Estimates only: a machine-learned model predicted what each named method would give, and no value below is a calculation or measurement. Some random noise has been added.

Turning to a defect pair in AlAs (F-43m) with an empty Al lattice site next to a single Ti interstitial, the ML-estimated HSE06 binding energy (cost of moving the two defects far apart, all species neutral) amounts to 5.1 eV.
The ML-estimated HSE06 neutral-pair binding energy for Br occupying one Si site and Mn substituting for Si in adjacent positions in the silicon lattice is 2.5 eV.
Here the neutral binding energy (referenced to the two isolated neutral defects, positive if pairing is favoured) for Na occupying one Si site adjacent to Na at an interstitial site in Si is given by ML-estimated HSE06 as 1.8 eV.
Question: For a layer of Rh(111) on a substrate of O-ended PdCoO2(0001) (delafossite structure) with S at 3/4 monolayer coverage sandwiched between them (remark: this method has passed no lab check, and failed one on pairs that react), what is the work of separation after relaxation in ML-estimated r2SCAN+rVV10? Answer: 0.41 J/m².
Note that the ML-estimated HSE06 defect binding energy (pair and separate parts all uncharged, positive means bound) for F substituting for O as a nearest neighbour of substitutional vanadium on the Sn site in litharge-type SnO is 0.0 eV.
ML-estimated HSE06 | Bi occupying one Se site next to Cl on the Se sublattice in WSe2 (P63/mmc) | complex binding energy (sum of the two neutral formation energies minus that of the neutral pair) | 1.1 eV
For one Ga atom in place of a host Si atom with a single S atom replacing Ge as its nearest neighbour in SiGe, ordered as zinc blende (the real alloy is random), we find the ML-estimated HSE06 neutral binding energy (referenced to the two isolated neutral defects, positive if pairing is favoured) to be 2.0 eV.
The ML-estimated r2SCAN functional places the dopant segregation energy (positive if the dopant prefers the semiconductor interior to every interface site) for substitutional Sb on the Ge site at the buried interface of Ru-covered Ge(110) (remark: an idealized interface) at about -1.22 eV.
ML-estimated HSE06 predicts the total binding energy (energy released on assembling the neutral cluster from isolated neutral defects) for the vacancy-dopant cluster As2GeV in Si to be 3.99 eV.
The bulk-to-interface transfer energy (dopant energy at the best interface site minus that in the semiconductor) that ML-estimated r2SCAN assigns to In occupying one Si site at the buried interface of amorphous Al2O3-covered Si3Ge(001) (remark: an idealized interface; a learned potential made the glass) is -1.1 eV.
Result for an extra Zn atom between lattice sites in the interfacial region of Sc5Si3/Si(111) (remark: an idealized interface), ML-estimated r2SCAN level, minimum segregation energy (interface minus semiconductor interior, at the most favourable site): -1.6 eV.
What does ML-estimated r2SCAN give for the interface segregation energy of one Pt atom in an interstitial position at the SiGe(001) face beneath a layer of amorphous Nb0.9Ti0.1O2.45 (remark: an idealized interface; a learned potential made the glass)? -1.65 eV.
